Surrogate-model predictions

| Formula | Space group | Case | Theory | Migration barrier [eV] |
|---|---|---|---|---|
| rock-salt TaC | Fm-3m, no. 225 | calcium–vacancy pair moving on the carbon sublattice | ML-r²SCAN | 5.51 |
| fluorite-type CoSi2 | Fm-3m, no. 225 | silver–vacancy pair moving on the silicon sublattice | ML-predicted r²SCAN | 1.79 |
| bixbyite Y2O3 | Ia-3, no. 206 | Ti_i migration, q = +1 | ML-predicted r²SCAN | 1.85 |
| monoclinic HfO2 | P21/c, no. 14 | Cr_i migration, q = +2 | surrogate r²SCAN | 2.82 |
| zinc-blende GaP | F-43m, no. 216 | Mn_i migration, q = +3 | ML-HSE06 | 1.03 |
| zinc-blende GaSb | F-43m, no. 216 | Mo_i migration, q = +2 | ML-estimated r²SCAN | 0.96 |
| fluorite-type CaF2 | Fm-3m, no. 225 | In_i migration, q = +1 | ML-predicted r²SCAN | 1.14 |
| rutile TiO2 | P42/mnm, no. 136 | interstitial vanadium diffusion, q = +3 | ML-estimated HSE06 | 1.16 |
| Cu2O | Pn-3m | Ag migration by the interstitial mechanism, cuprite, charge +2 | estimated HSE06 | 0.42 |
| zinc-blende CdTe | F-43m, no. 216 | carbon–vacancy pair moving on the tellurium sublattice, q = +2 | surrogate r²SCAN | 1.44 |
| wurtzite AlN | P63mc, no. 186 | arsenic–vacancy pair moving on the nitrogen sublattice, q = -1 | ML-HSE06 | 4.98 |
| zinc-blende InP | F-43m, no. 216 | W_i migration, q = +6 | estimated HSE06 | 2.72 |
| wurtzite GaN | P63mc, no. 186 | Zr_i migration, q = +4 | ML-predicted HSE06 | 1.74 |
| bixbyite Sc2O3 | Ia-3, no. 206 | Mo_i migration, q = +4 | ML-estimated HSE06 | 2.22 |
| α-quartz SiO2 | P3221, no. 154 | As_i migration, q = +3 | ML-HSE06 | 0.61 |
| fcc Ni | Fm-3m, no. 225 | chlorine–vacancy pair moving on the nickel sublattice | surrogate r²SCAN | 1.18 |